At the ML-r²SCAN level, Cs3NaHg4P12C12S12 (space group P2_1/m, #11) shows a bulk modulus under hydrostatic loading of 18 GPa.